Machine-learning estimates (not simulated directly):

## AlVMoO₆ (P4₂nm)
ML-r²SCAN+U and HSE06 results
maximum longitudinal piezoelectric coefficient d33*: 2.4 pC/N

## Ti35VBeGe35 (P1)
ML-r2SCAN results
average elastic wave velocity vm: 4.07 km/s

## Fe₂MoO₆ (Pbcn), at 300 K
ML-r²SCAN+U results
lattice thermal conductivity: 4.4 W/m·K

## MgRh₃Ga (P2₁/m)
ML-r2SCAN results
reflectivity for light of wavelength 450 nm: 60.0 %

## C₇H₉CuNO₇As₂ (P-1)
ML-r²SCAN+rVV10 results
average elastic wave velocity vm: 2.47 km/s

## SrSc₂(SeO₃)₄ (P-1), N replacing O (NO), in the growth that favours it most
ML-r²SCAN with HSE06 band edges results
remark: further charges may be stable
E_f(q = +2, EF = E_VBM): 1.28 eV

## Mn₂Nb₃S₆ (C222₁)
ML-r²SCAN+rVV10 results
absolute DOS spin polarization at EF: 1.5 %

## BaAg2Al2 (I4/mmm)
ML-r2SCAN results
λ_dip (reflectance): 477 nm

## Ti₂WCo (P4/mmm)
ML-r2SCAN results
maximum sphere-projected spin moment: 1.26 μB

## LiRaNpTe3 (Cmcm)
ML-r²SCAN+rVV10 shifted to the HSE06 gap results
c-axis refractive index at 589 nm: 2.94

## BaBeAg₃Sn (Cmcm)
ML-r2SCAN results
quasi-static Q_LSPR (−ε1/ε2) at 633 nm: 0.32

## Ba2RhSe7 (P-4m2)
ML-r2SCAN results
resistivity–mean free path product (ρλ): 48.8 ×10⁻¹⁶ Ω m²

## ZnCu₂Ni₄Au₂ (R-3m)
ML-r2SCAN results
lowest Drude plasma frequency: 4.64 eV

## BeCo₃Ir₅ (P-6m2)
ML-r2SCAN results
energy by which FM order is favored over the best competing order: -6 meV per magnetic atom

## ZrOTe (P4/nmm)
ML-r2SCAN results
hole effective mass mh* in the (001) plane: 0.34 m_e

## Zr₅AlB₃ (P4₂/mcm)
ML-r2SCAN results
(ρλ)_max (worst transport axis): 31.7 ×10⁻¹⁶ Ω m²